Surrogate-model predictions

We ran ML-r2SCAN+rVV10 on LaRh(010) (Cmcm)/InP(110) (F4̄3m) (remark: this method failed a lab check: work of separation) and found that its work of separation is 1.42 J/m².